Estimates, from a fitted model

# ML-estimated elastic constant C44 [gigapascals]; ML-estimated Youngs modulus [GPa]; ML-estimated enthalpy of formation [eV/atom]
sodium silver hydride Na0.75Ag0.25H = 13, 35.5, -0.14
strontium holmium lithium sulfide Sr2HoLiS4 = 29, 80, -2.25
Ta0.33Fe0.335Al0.067Cd0.268 intermetallic [P63/mmc] = 73, 199, -0.07
thulium manganese chromium germanide Tm2Mn2Cr9Ge5 = 75, 180, -0.29
Ba0.9Ce0.1 intermetallic = 10, 14.1, -0.02
copper carbide CuC = 20, 132, 0.48
Gd2Mg3Si3O12 = 66, 175, -3.42
Sr2ZnF6 = 34, 80, -3.66